# Predictions of a model fitted to DFT for known or invented materials

single-layer ZrSe3/MoSi2(110)
functional: ML-r2SCAN+rVV10 with HSE06 band edges
remark: this method failed a lab check
n-type Schottky barrier height: 0.30 eV

single-layer Bi2Te3/Sb(01-12)
functional: ML-r2SCAN+rVV10 with HSE06 band edges
remark: this method failed a lab check
n-type Schottky barrier height: -0.62 eV